ML-HSE06 + spin-orbit coupling predicts that Si0.21875Ge0.78125/Zn0.4375Mg0.5625S0.6875Te0.3125 on Ge(110) (remark: this method failed a lab check) has a CBO (Zn0.4375Mg0.5625S0.6875Te0.3125 − Si0.21875Ge0.78125) of 0.3 eV. ML-r2SCAN+rVV10 gives Hf3NbGeC2 (C2/m) a shear modulus of 112 GPa.